Formula & Space group & Case & Theory & Remark & (1+/0) level relative to the valence band maximum [eV] \\
\hline
orthorhombic MgSr$_2$As$_2$ & Cmc2$_1$, No. 36 & thulium dopant on a strontium site & ML-r2SCAN+rVV10 with HSE06 band edges & further charges may be stable; 4f levels left out & 1.83 \\